Neural-network predictions (not simulated directly):

When amorphous Si–La–Al–Ti–O–N (26.2 at.% Si, 6.8 at.% La, 3.4 at.% Al, 1.5 at.% Ti, 44 at.% O and 18 at.% N) is calculated with ML-r2SCAN (remark: a learned potential made the glass), the formation energy is -2.51 eV/atom. We ran ML-r2SCAN on amorphous Si₃₀.₈Y₃O₆₆.₂ (remark: a learned potential made the glass) and found that its formation energy is -2.98 eV/atom. We ran ML-r2SCAN on amorphous Sb47Al39La14 oxynitride with 36% N (remark: a learned potential made the glass) and found that its formation energy is -1.88 eV/atom. When amorphous Al₂₃.₉Si₁₁.₂Ti₂.₂O₆₂.₇ is calculated with ML-r2SCAN (remark: a learned potential made the glass), the formation energy is -3.05 eV/atom.